{"compound": "Os3Ba on amorphous HfO2", "method": "ML-r²SCAN", "remark": "a learned potential made the glass; this method failed a lab check", "Φ_m,eff [eV]": 3.4}
{"compound": "crystalline HfN in contact with SiO2", "method": "ML-r²SCAN", "remark": "a learned potential made the glass; this method failed a lab check", "Φ_m,eff [eV]": 4.7}
{"compound": "WMn in contact with HfO2", "method": "ML-r²SCAN", "remark": "a learned potential made the glass; this method failed a lab check", "Φ_m,eff [eV]": 4.0}
{"compound": "crystalline HfTiC2 in contact with ZrO2", "method": "ML-r²SCAN", "remark": "a learned potential made the glass; this method failed a lab check", "Φ_m,eff [eV]": 4.6}
{"compound": "crystalline PbAlN2 in contact with ZrO2", "method": "ML-r²SCAN", "remark": "a learned potential made the glass; this method failed a lab check", "Φ_m,eff [eV]": 4.1}
{"compound": "crystalline V3NbC4 on amorphous Al2O3 with 7 O/nm² between them", "method": "ML-r²SCAN", "remark": "a learned potential made the glass; this method failed a lab check", "Φ_m,eff [eV]": 4.7}
{"compound": "LaNi in contact with Al2O3", "method": "ML-r²SCAN", "remark": "a learned potential made the glass; this method failed a lab check", "Φ_m,eff [eV]": 3.3}
{"compound": "Nb3Mo in contact with Al2O3", "method": "ML-r²SCAN", "remark": "a learned potential made the glass; this method failed a lab check", "Φ_m,eff [eV]": 3.9}